Machine-learning estimates, not calculations

According to surrogate r2SCAN+rVV10, Cmcm YGe3(010) on P63mc CdS(10-10) (remark: this method failed a lab check: work of separation) has a work of separation W_sep of 1.29 J m⁻².
At the surrogate r2SCAN+rVV10 level, a ScRh₃ (100) [Pm3̄m]/MgGeAs₂ (001) [I4̄2d] stack (remark: this method failed a lab check: work of separation) shows a work of separation W_sep of 3.28 J m⁻².
At the surrogate r2SCAN+rVV10 level, a MgBr₂ (0001) [P3̄m1]/SnSb₂Te₄ (0001) [R3̄m] stack shows a work of separation W_sep of 0.18 J m⁻².
According to surrogate r2SCAN+rVV10, a Cr (110) coating on Sc-terminated ScB₂ (112̄1) (aluminium diboride type) (remark: this method has passed no lab check, and failed one on pairs that react) has a work of separation W_sep of 2.7 J m⁻².
According to surrogate r2SCAN+rVV10, a HfO₂ (111) [Fm3̄m]/BeSe (111)A [F4̄3m] stack has a work of separation W_sep of 1.82 J m⁻².
At the surrogate r2SCAN+rVV10 level, a Pt (100) [Fm3̄m]/SnSe (010) [Cmcm] stack (remark: this method failed a lab check: work of separation) shows a work of separation W_sep of 2.07 J m⁻².
According to surrogate r2SCAN+rVV10, I4/mmm Nd2O2Te(103) on C2/c Li3TaO4(001) has a work of separation W_sep of 1.07 J m⁻².
According to surrogate r2SCAN+rVV10, an As₂Te₃ (100) [C2/m]/RbYS₂ (0001) [R3̄m] stack has a work of separation W_sep of 0.24 J m⁻².